Formula & Space group & Case & Method & E_surf [J m-2] \\
\hline
intermetallic Fe2InAl & Pmmm & (111) surface plane & ML-r2SCAN & 1.29 \\
Mg3SnTe4 (magnesium tin telluride) & P2/c & (100) surface plane & ML-r2SCAN+rVV10 & 0.38 \\